Neural-network predictions for possibly hypothetical materials (not calculations):

crystal & functional & remark & Young's modulus [GPa] \\
\hline
amorphous Ta66Sc27P7 oxynitride with 22% N & ML-r2SCAN+rVV10 & a learned potential made the glass & 118 \\